# Values estimated by a neural network for materials that may not exist (not first-principles results)

ML-r²SCAN gives ScAl$_{2}$FeGe$_{2}$ in P6$_{3}$mc, no. 186 a plasma frequency along the direction where it is highest of 2.48 eV. ML-r²SCAN gives AuNb4N2As in P-6m2 a plasma frequency along the direction where it is highest of 3.77 eV. ML-r²SCAN predicts that Pd$_{3}$Ir$_{4}$Ga in Pmma, no. 51 has a plasma frequency along the direction where it is highest of 4.54 eV. ML-r²SCAN gives Pd$_{3}$Ir$_{4}$In in Immm, no. 71 a plasma frequency along the direction where it is highest of 5.42 eV. ML-r²SCAN gives K2Cu6P5 in I4/mmm a plasma frequency along the direction where it is highest of 4.41 eV. ML-r²SCAN predicts that La$_{2}$Y$_{2}$TaIr$_{3}$Pd$_{5}$ in P$\bar{6}$m2, no. 187 has a plasma frequency along the direction where it is highest of 3.19 eV. ML-r²SCAN gives Au$_{8}$In$_{2}$Si in Cm, no. 8 a plasma frequency along the direction where it is highest of 5.63 eV. ML-r²SCAN gives Pt$_{7}$Ni$_{2}$As$_{2}$ in Cmmm, no. 65 a plasma frequency along the direction where it is highest of 3.74 eV.